Surrogate-model predictions for known or invented materials:

We ran ML-r²SCAN on an amorphous SiO2/HfO2 stack with an oxide layer whose cations are 75% niobium and 25% beryllium (remark: a learned potential made the glass; this method failed a lab check; the HfO2 is largely crystalline) and found that its threshold shift is -0.12 V.